ML estimates.

Lu2Cs3SbS6 (20-1) (C2/m); ML-r2SCAN; surface energy γ 0.30 J/m2
Nb2SiO5 (C2/m), (111) surface; ML-r2SCAN; surface energy γ 1.06 J/m2
CrGd6Si2S14 (1-11) (P1); ML-r2SCAN; surface energy γ 0.68 J/m2
Ag6GaIn2Te6S3 (010) (Cc); ML-r2SCAN; surface energy γ 0.25 J/m2